- KSi2RuO6 [P2_12_12_1]: ML-DFT-HSE06 high-frequency relative permittivity 3.24
- BaRbAuTeS4 [C2]: ML-DFT-HSE06 high-frequency relative permittivity 5.14
- Cs2Rb4Sr6S9 [R-3]: ML-DFT-r2SCAN r2SCAN electronic dielectric constant 3.67
- RbThTe2Cl [P2_1/m]: ML-DFT-HSE06 high-frequency relative permittivity 4.67
- Ba3InS4Cl [Pnma]: ML-r2SCAN and r2SCAN+rVV10 high-frequency relative permittivity 4.55
- dicesium chromate (Cs2CrO4) [Pnma]: ML-DFT-r2SCAN high-frequency relative permittivity 2.82
- In2SeS3 [P-1]: ML-DFT-HSE06 high-frequency relative permittivity 6.71
- Sr2SnO9 [I-42m]: ML-DFT-HSE06 high-frequency relative permittivity 2.82
- SrCa2TeO6 [R-3]: ML-HSE06, on the structure from r2SCAN high-frequency dielectric constant (HSE06) 3.15
- ordered AgAlTe0.5S1.5 [C2]: ML-DFT-HSE06 high-frequency relative permittivity 5.61
- Cs2Ti4Zn3Cu6Se15 [I-42m]: ML-DFT-r2SCAN high-frequency relative permittivity 6.83
- Cs2CdGeTe2Se2 [Fmm2]: ML-r2SCANh high-frequency relative permittivity 4.97
- RbFe3(TeO4)2(OH)6 [R-3m]: ML-DFT-HSE06 high-frequency relative permittivity 3.44
- ordered Sr3Sb0.5P1.5 [I-42d]: ML-DFT-r2SCAN r2SCAN electronic dielectric constant 7.37
- SiAs4Se8 [F-43m]: ML-DFT-HSE06 high-frequency relative permittivity 11.9
- Y3SbO7 [C222_1]: ML-DFT-r2SCAN r2SCAN electronic dielectric constant 3.90
- Sr2MoO3F4 [Cc]: ML-DFT-r2SCAN r2SCAN electronic dielectric constant 2.98
- GdGeSbO6 [P-31c]: ML-DFT-r2SCAN high-frequency relative permittivity 3.74
- YAlTeO6 [P-31c]: ML-DFT-HSE06 high-frequency relative permittivity 3.35
- ordered ZnSiAs1.5P0.5 [C2]: ML-DFT-r2SCAN r2SCAN electronic dielectric constant 10.6
- Na2ScInF8 [I41/amd]: ML-DFT-r2SCAN r2SCAN electronic dielectric constant 2.14
- PbS2O6F2 [P-3]: ML-DFT-HSE06 high-frequency relative permittivity 2.47
- scheelite-type thulium orthovanadate: ML-DFT-r2SCAN high-frequency relative permittivity 4.75
- dipotassium hexafluorozirconate (K2ZrF6) [P-3m1]: ML-DFT-HSE06 high-frequency relative permittivity 2.08